Estimated by a model fitted to DFT

According to ML-estimated hybrid DFT (HSE06), Li replacing Si neighboring a Be interstitial (Li<sub>Si</sub>–Be<sub>i</sub>) in beta-trisilicon tetranitride (P6<sub>3</sub>/m) (remark: shallow levels aren't counted) has a trap depth E<sub>c</sub> − E<sub>t</sub> (1+/0) of 5.05 eV.
At the surrogate hybrid DFT (HSE06) level, S replacing O neighboring Sr replacing Zr (S<sub>O</sub>–Sr<sub>Zr</sub>) in monoclinic zirconium(IV) oxide (P2<sub>1</sub>/c) (remark: shallow levels aren't counted) shows a trap level E<sub>t</sub> − E<sub>v</sub> (4+/2+) of 1.52 eV.
At the ML-predicted hybrid DFT (HSE06) level, In replacing B neighboring a B vacancy (In<sub>B</sub>–V<sub>B</sub>) in zincblende boron monoarsenide shows a binding energy of the complex for In<sub>B</sub><sup>×</sup> + V<sub>B</sub>′′ -> (In<sub>B</sub>-V<sub>B</sub>)′′ (positive means attraction) of 0.76 eV.
At the ML-predicted hybrid DFT (HSE06) level, F replacing O neighboring Li replacing Si (F<sub>O</sub>–Li<sub>Si</sub>) in quartz (silicon(IV) oxide) (P3<sub>2</sub>21) shows a binding energy of the complex for F<sub>O</sub><sup>•</sup> + Li<sub>Si</sub><sup>•</sup> -> (F<sub>O</sub>-Li<sub>Si</sub>)<sup>••</sup> (positive means attraction) of 1.37 eV.
According to surrogate DFT (r2SCAN), In hopping between interstitial positions in zircon-type ZrSiO<sub>4</sub> (I4<sub>1</sub>/amd) (1+ charge state) has a migration barrier of 0.18 eV.
At the estimated hybrid DFT (HSE06) level, Nb on Al's site next to Nb on Al's site in wurtzite AlN (P63mc) shows a binding energy of the complex for Nb<sub>Al</sub><sup>×</sup> + Nb<sub>Al</sub><sup>×</sup> -> (Nb<sub>Al</sub>-Nb<sub>Al</sub>)<sup>×</sup> (positive means attraction) of 1.13 eV.
At the ML-hybrid DFT (HSE06) level, Nb replacing In neighboring Si replacing O (Nb<sub>In</sub>–Si<sub>O</sub>) in bixbyite diindium trioxide (remark: shallow levels aren't counted) shows a trap level E<sub>t</sub> − E<sub>v</sub> (1+/0) of 2.43 eV.
At the surrogate hybrid DFT (HSE06) level, W on Hf's site next to interstitial K in monoclinic HfO2 (P21/c) shows a binding energy of the complex for neutral defects (positive means attraction) of 1.23 eV.
According to estimated hybrid DFT (HSE06), a C interstitial neighboring a Cr interstitial (C<sub>i</sub>–Cr<sub>i</sub>) in 3C-carborundum (F-43m) has a binding energy of the complex for Fermi energy at mid-gap (positive means attraction) of 2.67 eV.
At the estimated hybrid DFT (HSE06) level, Se replacing N neighboring a H interstitial (Se<sub>N</sub>–H<sub>i</sub>) in gallium mononitride (GaN) shows a binding energy of the complex for Fermi energy at the conduction band edge (positive means attraction) of 0.85 eV.
At the surrogate hybrid DFT (HSE06) level, Nb replacing W neighboring Nb replacing W (Nb<sub>W</sub>–Nb<sub>W</sub>) in 2H-tungsten(IV) selenide shows a binding energy of the complex for Nb<sub>W</sub>′ + Nb<sub>W</sub>′ + h⁺ -> (Nb<sub>W</sub>-Nb<sub>W</sub>)′ (positive means attraction) of -0.16 eV.
At the ML-predicted hybrid DFT (HSE06) level, a vacancy of Si next to interstitial Mn in zinc-blende SiGe (F-43m) (an ordered alloy) shows a binding energy of the complex for neutral defects (positive means attraction) of 2.58 eV.
According to ML-predicted hybrid DFT (HSE06), As replacing Y neighboring an O vacancy (As<sub>Y</sub>–V<sub>O</sub>) in cubic yttrium sesquioxide has a binding energy of the complex for neutral defects (positive means attraction) of 1.8 eV.
At the ML-predicted hybrid DFT (HSE06) level, C on S's site next to interstitial K in 2H-MoS2 (P63/mmc) shows a binding energy of the complex for C<sub>S</sub>′ + K<sub>i</sub><sup>•</sup> -> (C<sub>S</sub>-K<sub>i</sub>)<sup>×</sup> (positive means attraction) of 0.73 eV.
At the estimated DFT (r2SCAN) level, W migration by the interstitial mechanism in SnO2 (P42/mnm) (rutile, charge +5) shows a migration barrier of 1.42 eV.
At the surrogate DFT (r2SCAN) level, Cd migration by the vacancy mechanism in GaP (F-43m) (zinc-blende, on Ga's site, paired with a vacancy of Ga, charge -4) shows a migration barrier of 2.08 eV.